Surrogate-model predictions

At the estimated r2SCAN+rVV10 level, Fm-3m NbN(100) on Fm-3m Na2O(110) (remark: this method failed a lab check: work of separation) shows a work of separation of 1.21 J/m^2.